Output of a DFT surrogate for possibly hypothetical materials (not calculations).

ML-r2SCAN shifted to the HSE06 gap gives SnWO4 (I41/amd) a η_max of an ideal 0.5 μm thick solar cell (direct transitions only) of 0.7 %.

ML-DFT (r2SCAN) gives BHO3Sr2 (Pnma) a r2SCAN band gap before spin-orbit correction of 4.67 eV.

ML-DFT (r2SCAN) gives Ca3Ni4O24ScTi8 (R3) a largest site-resolved magnetic moment of 1.61 μB.

ML-DFT (r2SCAN) predicts that CeCoMnSi2 (I-4m2) has an elastic modulus of 188 GPa.

ML-DFT (r2SCAN) gives BRu2S4Sb(010) (Pmn21) (from the bulk band edges) an electron affinity of 4.38 eV.

ML-DFT (r2SCAN) predicts that O24Ti13 (P-1) has a volume of 10.6 A^3/atom.

ML-DFT (r2SCAN) predicts that Zn3InN3 (P-4m2) has a resistivity–mean free path product along the worst axis of 458 ×10⁻¹⁶ Ω m².

ML-DFT (r2SCAN) predicts that PbSe2 (lead diselenide) (R-3m) has a reflectance at a wavelength of 550 nm of 35.0 %.